Cmcm TiSi2(010) on Pnma Sr3GeO(010) by ML-r2SCAN+rVV10 with HSE06 band edges (remark: this method failed a lab check) => electron barrier 0.88 eV
Cmcm TiSi2(001) on Cmce KO(110) by ML-r2SCAN+rVV10 with HSE06 band edges (remark: this method failed a lab check) => electron barrier 2.09 eV
Fddd TiSi2(001) on P-43m Cu3NbS4(100) by ML-r2SCAN+rVV10 with HSE06 band edges (remark: this method failed a lab check) => electron barrier 0.77 eV
vanadium nitride (100) [Fm-3m]/tin monoxide (001) [P4/nmm] by ML-r2SCAN+rVV10 with HSE06 band edges (remark: this method failed a lab check) => electron barrier -0.34 eV
Ti2AlC(0001) [P63/mmc]/indium fluoride (10-14) [R-3c] by ML-r2SCAN+rVV10 with HSE06 band edges (remark: this method failed a lab check) => electron barrier 0.15 eV
potassium(100) [Im-3m]/zirconia(11-1) [P21/c], coincidence cell 3 by ML-r2SCAN+rVV10 with HSE06 band edges (remark: this method failed a lab check) => electron barrier 0.31 eV
R-3 Mo3Te4(11-20) on P4/nmm LaOCl(001) by ML-r2SCAN+rVV10 with HSE06 band edges (remark: this method failed a lab check) => electron barrier 2.67 eV
BaAg5(11-21) [P6/mmm]/gallium arsenide (100) [F-43m], coincidence cell 2 by ML-r2SCAN+rVV10 with HSE06 band edges (remark: this method failed a lab check) => electron barrier 0.79 eV
SrHg(110) [Pm-3m]/lead sulfide (111) [Fm-3m] by ML-r2SCAN+rVV10 with HSE06 band edges (remark: this method failed a lab check) => electron barrier -0.38 eV
ditantalum nitride (0001) [P-31m]/niobium pentoxide (100) [C2/c] by ML-r2SCAN+rVV10 with HSE06 band edges (remark: this method failed a lab check) => electron barrier 0.42 eV
molybdenum phosphide (10-10) [P-6m2]/strontium titanate (100) [Pm-3m] by ML-r2SCAN+rVV10 with HSE06 band edges (remark: this method failed a lab check) => electron barrier 0.66 eV
Pd3Sn(100) [Pm-3m]/zirconium molybdate (001) [C2/c] by ML-r2SCAN+rVV10 with HSE06 band edges (remark: this method failed a lab check) => electron barrier 0.56 eV
gold(110) [Fm-3m]/yttrium orthosilicate (10-1) [C2/c] by ML-r2SCAN+rVV10 with HSE06 band edges (remark: this method failed a lab check) => electron barrier 3.16 eV
cobalt monogermanide (100) [C2/m]/Te2SO7(010) [Pmn21] by ML-r2SCAN+rVV10 with HSE06 band edges (remark: this method failed a lab check) => electron barrier 0.71 eV
HfRu(111) [Pm-3m]/SrMg2Bi2(10-11) [P-3m1] by ML-r2SCAN+rVV10 with HSE06 band edges (remark: this method failed a lab check) => electron barrier 0.45 eV
Fm-3m Rh(100) on Ia-3 Lu2O3(100) by ML-r2SCAN+rVV10 with HSE06 band edges (remark: this method failed a lab check) => electron barrier 2.72 eV
molybdenum disilicide (001) [I4/mmm]/magnesium sulfide (100) [Fm-3m] by ML-r2SCAN+rVV10 with HSE06 band edges (remark: this method failed a lab check) => electron barrier 1.64 eV
P63/mmc Ta2GaC(0001) on Fm-3m LaN(100) by ML-r2SCAN+rVV10 with HSE06 band edges (remark: this method failed a lab check) => electron barrier -0.49 eV
I41md NbAs(001) on P21/c Ag2SiS3(001) by ML-r2SCAN+rVV10 with HSE06 band edges (remark: this method failed a lab check) => electron barrier 0.77 eV
TmAu(100) [Pm-3m]/arsenic triselenide (010) [P21/c] by ML-r2SCAN+rVV10 with HSE06 band edges (remark: this method failed a lab check; 4f levels left out) => electron barrier 1.17 eV
Pd4Se(100) [P-421c]/magnesium ditelluride (110) [Pa-3] by ML-r2SCAN+rVV10 with HSE06 band edges (remark: this method failed a lab check) => electron barrier 0.91 eV
Nb4N5(100) [I4/m]/barium tungstate (001) [I41/a] by ML-r2SCAN+rVV10 with HSE06 band edges (remark: this method failed a lab check) => electron barrier 1.19 eV
AuZn(110) [Pm-3m]/scandium phosphate (110) [I41/amd] by ML-r2SCAN+rVV10 with HSE06 band edges (remark: this method failed a lab check) => electron barrier 2.01 eV
PrMg2(100) [Fd-3m]/lanthanum ferrite (100) [Pnma] by ML-r2SCAN+rVV10 with HSE06 band edges (remark: this method failed a lab check; 4f levels left out) => electron barrier 0.90 eV
I4/mmm TiAl3(001) on R-3c InF3(01-12) by ML-r2SCAN+rVV10 with HSE06 band edges (remark: this method failed a lab check) => electron barrier 0.23 eV
neodymium monoselenide (100) [Fm-3m]/lead fluoride (111) [Fm-3m] by ML-r2SCAN+rVV10 with HSE06 band edges (remark: this method failed a lab check; 4f levels left out) => electron barrier 0.77 eV
SrMg(110) [Pm-3m]/magnesium tungstate (11-1) [P2/c] by ML-r2SCAN+rVV10 with HSE06 band edges (remark: this method failed a lab check) => electron barrier 0.26 eV
strontium(0001) [P63/mmc]/silver gallium sulfide (101) [I-42d] by ML-r2SCAN+rVV10 with HSE06 band edges (remark: this method failed a lab check) => electron barrier 0.37 eV
zirconium diboride (10-11) [P6/mmm]/boron phosphate (100) [I-4] by ML-r2SCAN+rVV10 with HSE06 band edges (remark: this method failed a lab check) => electron barrier 3.03 eV
Nb3B2(111) [P4/mbm]/magnesium iodide (0001) [P-3m1] by ML-r2SCAN+rVV10 with HSE06 band edges (remark: this method failed a lab check) => electron barrier 0.64 eV
P6422 TaSi2(0001) on Pnma GeSe(100) by ML-r2SCAN+rVV10 with HSE06 band edges (remark: this method failed a lab check) => electron barrier 0.53 eV
tantalum disulfide (0001) [P63/mmc]/lanthanum zirconate (110) [Fd-3m] by ML-r2SCAN+rVV10 with HSE06 band edges (remark: this method failed a lab check) => electron barrier 4.28 eV